Machine-learning estimates, not calculations

o-HfO2 (Pca21), Ta occupying one Hf site paired with the Nb-on-Hf substitution at nearest-neighbour distance by estimated HSE06 => charge-conserving binding energy for Nb_Hf(-1) + Ta_Hf(-4) → Nb_Hf–Ta_Hf(-5) -0.11 eV
monoclinic ZrO2, Ba on Zr's site next to Y on Zr's site by ML-predicted HSE06 => charge-conserving binding energy for Ba_Zr(-2) + Y_Zr(-1) → Ba_Zr–Y_Zr(-3) -0.25 eV
diamond, F on C's site next to Hf on C's site by surrogate HSE06 => binding energy of the neutral pair 4.31 eV
wurtzite GaN, nearest-neighbor pair of interstitial Cl and As in place of one N atom by ML-HSE06 => binding energy for all-neutral constituents 0.25 eV